Neural-network predictions for known or invented materials (not first-principles results).

ML-r2SCAN+rVV10 run on orthorhombic Na3PbCl5 (#62) (remark: without LO-TO splitting) finished: highest zone-center phonon frequency = 244 cm⁻¹
ML-r2SCAN+rVV10 run on Cs2SeS2 (Cmc21) (remark: without LO-TO splitting) finished: highest zone-center phonon frequency = 373 cm⁻¹